crystal, space group, case, theory, remark, result
BaCaMgPd, F-43m, -, ML-r2SCAN, -, ħω_p 3.3 eV
Mn2SnV3(PO4)6, P1, -, ML-r2SCAN+U, -, effective hole mass 23 m₀
melt-quenched amorphous As0.34Se0.29Ge0.22Te0.15, -, -, ML-r2SCAN, a learned potential made the glass, ε_s 14
(110) W3Se surface, Fm-3m, -, ML-r2SCAN, -, r²SCAN adsorption energy of H -0.6 eV
PbBe26O27, F-43m, -, ML-r2SCAN, -, high-frequency dielectric constant ε_∞ (r2SCAN) 3.3
a-Ru0.9Ba0.1O1.9/monolayer MoS2 interface, -, -, ML-r2SCAN with hybrid band edges, a learned potential made the glass; this method failed a lab check, ΔE_c (Ru0.9Ba0.1O1.9 relative to MoS2) 0.6 eV
CsPO3, P213, temperature: 300, ML-r2SCAN, -, "lattice contribution to the thermal conductivity at 300 K (directional average, single isotope per element, r2SCAN + BTE) 0.6 W/mK"
Sc2H2S, P63/mmc, -, ML-r2SCAN, -, resistivity ρ at 300 K 26 uOhm cm
ReSeS, C2/c, Re on S's site, ML-DD-RSH-CAM, further charges may be stable, acceptor ionization energy (0/−) 1.0 eV
CoSi2 contact to ZnO (10-10), -, -, ML-r2SCAN with HSE06 band edges, this method failed a lab check, Schottky barrier Φ_n -0.2 eV
Fr3InTc3RhF24, Pm, -, ML-HSE06, -, estimated band gap 2.2 eV
Rh2InAs, P21, -, ML-r2SCAN, -, E_form -0.5 eV per atom
KTa0.75Nb0.25O3/Ba0.5Sr0.5Sn0.75Ge0.25O3 on LaScO3(001), -, -, an ML model of a dielectric-dependent hybrid + spin-orbit coupling, this method failed a lab check, ΔE_c (Ba0.5Sr0.5Sn0.75Ge0.25O3 relative to KTa0.75Nb0.25O3) -0.4 eV
Cd2ZrSe4, I-4, Zr(Cd), ML-HSE06, further charges may be stable, charge-state transition level (+/0) referenced to the VBM 1.9 eV
(10-2) C7H6N4 surface, P21/c, -, ML-r2SCAN+rVV10, -, surface energy γ 0.1 J/m²
Pd (001) coating on CaTiO3 (001), -, -, ML-r2SCAN+rVV10 with HSE06 band edges, -, Schottky barrier Φ_n 0.7 eV